Estimates for ideal, clean interfaces

{"compound": "Pd (100) on InAs (110)", "method": "ML-estimated r2SCAN+rVV10", "remark": "this method failed a lab check: work of separation", "work of separation [J/m²]": 2.71}